ML estimates.

CaHfO3/PbSn0.75Ti0.25O3, coherently strained to (001)-oriented K0.5Ag0.5NbO3; an ML model of a dielectric-dependent hybrid+SOC (remark: this method failed a lab check); conduction band offset of PbSn0.75Ti0.25O3 with respect to CaHfO3: -2.30 eV
Ba0.5Sr0.5HfO3/LaAl0.25Sc0.75O3 on SrTiO3(001); an ML model of a dielectric-dependent hybrid+SOC (remark: this method failed a lab check); conduction band offset of LaAl0.25Sc0.75O3 with respect to Ba0.5Sr0.5HfO3: 0.84 eV
KTa0.5Sb0.5O3/NaSbO3 on PbTiO3(001); an ML model of a dielectric-dependent hybrid+SOC (remark: this method failed a lab check); conduction band offset of NaSbO3 with respect to KTa0.5Sb0.5O3: -2.41 eV
La0.5Bi0.5Sc0.5Y0.5O3/LaGa0.75Sc0.25O3, coherently strained to (001)-oriented Ba0.5Pb0.5Zr0.5Sn0.5O3; an ML model of a dielectric-dependent hybrid+SOC (remark: this method failed a lab check); conduction band offset of LaGa0.75Sc0.25O3 with respect to La0.5Bi0.5Sc0.5Y0.5O3: 1.34 eV